Estimated by a model fitted to DFT

Compound & Case & Functional & Remark & Result \\
\hline
monoclinic hafnium oxide & silver–lanthanum complex (Ag_Hf–La_Hf) & ML-predicted hybrid DFT (HSE06) & shallow levels aren't counted & donor level (0/1+) below Ec 5.3 eV \\
bixbyite indium oxide & aluminum–silicon complex (Al_In–Si_O) & surrogate hybrid DFT (HSE06) & - & complex binding energy (Fermi level at the conduction band minimum, positive = bound) 0.38 eV \\